Estimated by a model fitted to DFT

At the ML-estimated r²SCAN+rVV10 level, PdTe(10-10) (P6<sub>3</sub>/mmc) on top of Ti<sub>2</sub>InN(0001) (P6<sub>3</sub>/mmc) shows a work of separation of 3.45 J/m².

According to ML-estimated r²SCAN+rVV10, Ti<sub>3</sub>Se<sub>4</sub>(10-10) (P6<sub>3</sub>/m) on top of Y<sub>4</sub>C<sub>5</sub>(010) (Pbam) has a work of separation of 2.33 J/m².

According to ML-estimated r²SCAN+rVV10, P-6m2 WC(10-10) on P63/mmc Pt2B(10-10) has a work of separation of 3.79 J/m².

At the ML-estimated r²SCAN+rVV10 level, Mo(100) (Im-3m) on top of Ag<sub>3</sub>Sn(100) (Pmmn) shows a work of separation of 2.96 J/m².

At the ML-estimated r²SCAN+rVV10 level, RuAl(110) on TaSi2(11−21) (C40 structure) (remark: this method has passed no lab check, and failed one on pairs that react) shows a work of separation of 4.02 J/m².